Throughout this document, values are a machine-learned model's estimates of what the named functional would produce, not calculations or measurements. Some random noise has been added.

For a system consisting of a layer of Ag(111) on a substrate of Ti-ended Ti5Si3(0001) (Mn5Si3 structure) with Zr at 0.86 monolayer coverage sandwiched between them (remark: not checked against measurements), the surrogate r2SCAN film-substrate work of separation (including relaxation, with the impurity remaining on the surface where it is more stable) is 2.26 J/m^2.
Evaluating the binding energy (positive if they attract) (between neutral defects) for the (Ti_{Si} + Pd_{i}) complex in Si with surrogate HSE06 gives about 2.4 eV.
Result for a cluster of two Ge and one B substituted next to a vacancy in elemental silicon-I, surrogate HSE06 level, vacancy-dopant cluster binding energy (amount by which the neutral cluster lies below all its isolated neutral parts): 1.63 eV.
With the surrogate r2SCAN functional, the interfacial dopant segregation energy for an extra Cl atom between lattice sites in the interfacial region of TiRu/Si(100) (remark: an idealized interface) works out to -3.2 eV.
Surrogate r2SCAN | Fe at an interstitial site at the Si(110) face beneath a layer of Mg (hcp) (remark: an idealized interface) | segregation energy (best interface site versus semiconductor bulk, negative values favour pile-up) | -1.48 eV
The surrogate HSE06 association energy for neutral defects (positive = bound) for Co on Ge's site next to interstitial Ti in diamond-cubic Ge (Fd-3m) is about 2.4 eV.
